Q: What does ML-HSE06 give for K5Co2O4 [P-1]?
A: The estimated band gap is 2.8 eV.

Q: What does ML-r2SCAN give for CsLi2GaO3 [Pmmn] (T/K = 300)?
A: The isotopically pure lattice thermal conductivity is 2.8 W/(m K).

Task: estimate the ML-r2SCAN result for Y3Au deposited on ZrO2, interfacial oxygen 2 nm⁻² (remark: a learned potential made the glass).
Answer: unrelaxed work of separation 4.6 J/m²

Task: estimate the ML-r2SCAN+rVV10 with HSE06 band edges result for the Pt(111)–Zr-terminated CaZrO3(010) interface.
Answer: electron barrier 3.1 eV

Task: estimate the ML-HSE06 + SOC result for HgCdS (56.25% Hg)/InAlAs (25% In), (001) orientation, at the in-plane lattice constant of In0.5Ga0.5Sb (remark: this method failed a lab check).
Answer: electron barrier from the first layer into the second 1.0 eV

Q: What does ML-r2SCAN with hybrid band edges give for Al0.5Si0.5O0.7N0.7 on a Ge substrate (remark: a learned potential made the glass; this method failed a lab check)?
A: The electron barrier is 2.9 eV.

Q: What does ML-r2SCAN, from the Fermi surface give for Y6Pd2C [P21/c]?
A: The mean plasma frequency is 1.6 eV.

Task: estimate the ML-HSE06 result for Ca3In16Ni9O36 [P-1].
Answer: estimated band gap 2.6 eV